{"compound": "Y0.11Se0.79S0.1 glass", "method": "ML-r2SCAN+rVV10", "remark": "a learned potential made the glass", "formation energy per atom (E_form) [eV/atom]": -0.23}
{"compound": "glassy Zr0.39Ta0.34P0.27", "method": "ML-DFT-r2SCAN", "remark": "a learned potential made the glass", "formation energy per atom (E_form) [eV/atom]": -0.62}
{"compound": "B0.16C0.84 glass (ρ = 3.013 g/cm³)", "method": "ML-r2SCAN+rVV10", "remark": "a learned potential made the glass", "formation energy per atom (E_form) [eV/atom]": 0.57}
{"compound": "Ag0.23Ge0.09Sb0.12Te0.56 glass", "method": "ML-r2SCAN+rVV10", "remark": "a learned potential made the glass", "formation energy per atom (E_form) [eV/atom]": 0.02}
{"compound": "Hf0.24Ge0.41Se0.35 glass", "method": "ML-r2SCAN+rVV10", "remark": "a learned potential made the glass", "formation energy per atom (E_form) [eV/atom]": -0.61}
{"compound": "hafnium aluminum oxynitride glass (Al/(Hf+Al) = 0.04, N/(N+O) = 0.5)", "method": "ML-r2SCAN+rVV10", "remark": "a learned potential made the glass", "formation energy per atom (E_form) [eV/atom]": -2.68}
{"compound": "Zr0.73Li0.27O1.595 glass", "method": "ML-r2SCAN+rVV10", "remark": "a learned potential made the glass", "formation energy per atom (E_form) [eV/atom]": -3.45}
{"compound": "Sn0.8Hf0.12Ta0.08O2.04 glass", "method": "ML-r2SCAN+rVV10", "remark": "a learned potential made the glass", "formation energy per atom (E_form) [eV/atom]": -2.07}
{"compound": "Te0.43Ti0.37Lu0.2O1.9 glass", "method": "ML-r2SCAN+rVV10", "remark": "a learned potential made the glass", "formation energy per atom (E_form) [eV/atom]": -2.42}
{"compound": "amorphous Si60Zn23Al17 oxide", "method": "ML-r2SCAN+rVV10", "remark": "a learned potential made the glass", "formation energy per atom (E_form) [eV/atom]": -2.75}
{"compound": "aluminum scandium barium oxynitride glass (Sc/(Al+Sc+Ba) = 0.28, Ba/(Al+Sc+Ba) = 0.14, N/(N+O) = 0.23)", "method": "ML-r2SCAN+rVV10", "remark": "a learned potential made the glass", "formation energy per atom (E_form) [eV/atom]": -2.90}
{"compound": "silicon hafnium boron tantalum oxynitride glass (Hf/(Si+Hf+B+Ta) = 0.3, B/(Si+Hf+B+Ta) = 0.16, Ta/(Si+Hf+B+Ta) = 0.15, N/(N+O) = 0.2)", "method": "ML-r2SCAN+rVV10", "remark": "a learned potential made the glass", "formation energy per atom (E_form) [eV/atom]": -2.70}
{"compound": "tungsten zirconium oxynitride glass (Zr/(W+Zr) = 0.09, N/(N+O) = 0.29)", "method": "ML-r2SCAN+rVV10", "remark": "a learned potential made the glass", "formation energy per atom (E_form) [eV/atom]": -1.89}
{"compound": "amorphous Al71Si26Y3 oxynitride with 50% N", "method": "ML-r2SCAN+rVV10", "remark": "a learned potential made the glass", "formation energy per atom (E_form) [eV/atom]": -2.18}
{"compound": "Ga0.61Ge0.19Se0.2 glass", "method": "ML-r2SCAN+rVV10", "remark": "a learned potential made the glass", "formation energy per atom (E_form) [eV/atom]": -0.08}
{"compound": "In0.65Zn0.2Sn0.08Hf0.07O1.475 glass", "method": "ML-r2SCAN+rVV10", "remark": "a learned potential made the glass", "formation energy per atom (E_form) [eV/atom]": -1.91}
{"compound": "Ge0.14Te0.43Se0.43 glass", "method": "ML-r2SCAN+rVV10", "remark": "a learned potential made the glass", "formation energy per atom (E_form) [eV/atom]": -0.01}
{"compound": "Sn0.13Te0.24Se0.63 glass", "method": "ML-r2SCAN+rVV10", "remark": "a learned potential made the glass", "formation energy per atom (E_form) [eV/atom]": -0.06}
{"compound": "Al0.43Hf0.37La0.2O1.685 glass", "method": "ML-r2SCAN+rVV10", "remark": "a learned potential made the glass", "formation energy per atom (E_form) [eV/atom]": -3.56}
{"compound": "Ga0.62Sn0.34Zn0.04O1.65 glass", "method": "ML-r2SCAN+rVV10", "remark": "a learned potential made the glass", "formation energy per atom (E_form) [eV/atom]": -1.88}
{"compound": "Co0.47B0.27P0.26 glass", "method": "ML-DFT-r2SCAN", "remark": "a learned potential made the glass", "formation energy per atom (E_form) [eV/atom]": -0.15}
{"compound": "amorphous Si73B27 oxynitride with 45% N", "method": "ML-r2SCAN+rVV10", "remark": "a learned potential made the glass", "formation energy per atom (E_form) [eV/atom]": -1.92}
{"compound": "Zn0.77In0.23Ox glass", "method": "ML-r2SCAN+rVV10", "remark": "a learned potential made the glass", "formation energy per atom (E_form) [eV/atom]": -1.59}
{"compound": "Zn0.15Te0.05Se0.8 glass", "method": "ML-r2SCAN+rVV10", "remark": "a learned potential made the glass", "formation energy per atom (E_form) [eV/atom]": -0.10}
{"compound": "hafnium zirconium magnesium silicon oxynitride glass (Zr/(Hf+Zr+Mg+Si) = 0.11, Mg/(Hf+Zr+Mg+Si) = 0.09, Si/(Hf+Zr+Mg+Si) = 0.08, N/(N+O) = 0.11)", "method": "ML-r2SCAN+rVV10", "remark": "a learned potential made the glass", "formation energy per atom (E_form) [eV/atom]": -3.37}
{"compound": "Ge0.48Sb0.12Se0.4 glass", "method": "ML-r2SCAN+rVV10", "remark": "a learned potential made the glass", "formation energy per atom (E_form) [eV/atom]": -0.05}
{"compound": "amorphous Hf46Al27Y16Sc11 oxide", "method": "ML-r2SCAN+rVV10", "remark": "a learned potential made the glass", "formation energy per atom (E_form) [eV/atom]": -3.64}
{"compound": "hafnium magnesium oxynitride glass (Mg/(Hf+Mg) = 0.28, N/(N+O) = 0.39)", "method": "ML-r2SCAN+rVV10", "remark": "a learned potential made the glass", "formation energy per atom (E_form) [eV/atom]": -2.74}
{"compound": "glassy Fe0.86Ta0.05P0.09", "method": "ML-DFT-r2SCAN", "remark": "a learned potential made the glass", "formation energy per atom (E_form) [eV/atom]": 0.02}
{"compound": "silicon yttrium oxynitride glass (Y/(Si+Y) = 0.21, N/(N+O) = 0.51)", "method": "ML-r2SCAN+rVV10", "remark": "a learned potential made the glass", "formation energy per atom (E_form) [eV/atom]": -2.13}
{"compound": "Al0.52Sn0.26Zn0.22O1.52 glass", "method": "ML-r2SCAN+rVV10", "remark": "a learned potential made the glass", "formation energy per atom (E_form) [eV/atom]": -2.45}
{"compound": "amorphous Ga52Hf30Al18 oxide", "method": "ML-r2SCAN+rVV10", "remark": "a learned potential made the glass", "formation energy per atom (E_form) [eV/atom]": -2.77}